Task: estimate the ML-HSE06 hybrid DFT result for Zr3TiO8 (P21/c).
Answer: estimated energy band gap 4.69 eV

Task: estimate the ML-HSE06 hybrid DFT result for LaYNi2B2N2 (No. 99).
Answer: estimated energy band gap 0.00 eV

Q: What does ML-HSE06 hybrid DFT give for S2Ta2O11 (No. 166)?
A: The estimated energy band gap is 4.35 eV.

Task: estimate the ML-DD-r2SCANH result for CdH2 (No. 72).
Answer: estimated energy band gap 3.32 eV

Q: What does ML-HSE06 hybrid DFT give for Cs2HgScF6 (No. 225)?
A: The estimated energy band gap is 0.00 eV.

Task: estimate the ML-HSE06 hybrid DFT result for CsK2Mn3Bi2 (No. 166).
Answer: estimated energy band gap 1.07 eV

Task: estimate the ML-HSE06 hybrid DFT result for ScSn2Bi3 (No. 160).
Answer: estimated energy band gap 0.00 eV

Task: estimate the ML-HSE06 hybrid DFT result for Ca6HfO8 (No. 10).
Answer: estimated energy band gap 5.62 eV

Task: estimate the ML-HSE06 hybrid DFT result for Al8Ge7SiO28 (No. 1).
Answer: estimated energy band gap 5.65 eV

Task: estimate the ML-HSE06 hybrid DFT result for Rb3MoF6 (No. 20).
Answer: estimated energy band gap 3.70 eV

Task: estimate the ML-HSE06 hybrid DFT result for Y3Mg2Sb3O14 (No. 166).
Answer: estimated energy band gap 4.68 eV

Task: estimate the ML-HSE06 hybrid DFT result for NaLi3Sc4S8 (No. 166).
Answer: estimated energy band gap 2.46 eV